Properties predicted by machine learning for possibly hypothetical materials (not first-principles results)

When orthorhombic Ca2Sn is calculated with ML-r²SCAN, the polaron-renormalized hole effective mass is 0.31 m_0.

We ran ML-r²SCAN+rVV10 and r²SCAN on triclinic Ge2MgSe13Si2Sn2 in P-1, triclinic and found that its polaron-renormalized hole effective mass is 1.8 m_0.

We ran ML-r²SCAN on tetragonal GeMgN2 in I-42d, tetragonal and found that its polaron-renormalized hole effective mass is 1.4 m_0.

We ran ML-r²SCAN on SrTi(LaO3)2 in C2/m and found that its polaron-renormalized hole effective mass is 6 m_0.